crystal	space group	method	result
Sr₂Pb₅Cu₂S₈	P1̄, #2	ML-r2SCAN meta-GGA	first-moment Debye temperature 248 K
Gd₃BiO₆	C2/m, #12	ML-HSE06 hybrid DFT	estimated E_g^dir (with SOC) 3.4 eV
Cs₃ScSe₃	P2₁/c, #14	ML-r²SCAN+rVV10 shifted to the HSE06 gap	long-wavelength birefringence 0.05
Ba₄AgSn₃O₁₂	Im3̄m, #229	ML-r2SCAN meta-GGA	reflectance at a wavelength of 650 nm 15 %